Rough figures, taken from calculations and perturbed at random

InGaZnO4 [P2/m], F on O's site next to Li on Zn's site, an ordered alloy / approximate HSE06 hybrid DFT / complex binding energy (isolated defects minus complex) for $\mathrm{F_{O}}^{+1}$ + $\mathrm{Li_{Zn}}^{-1}$ ⇌ ($\mathrm{F_{O}}$-$\mathrm{Li_{Zn}}$)$^{0}$ 1.02 eV
monoclinic HfO2 [P21/c], F on O's site next to N on O's site / approximate HSE06 hybrid DFT / complex binding energy (isolated defects minus complex) for $\mathrm{F_{O}}^{+1}$ + $\mathrm{N_{O}}^{-1}$ ⇌ ($\mathrm{F_{O}}$-$\mathrm{N_{O}}$)$^{0}$ 0.76 eV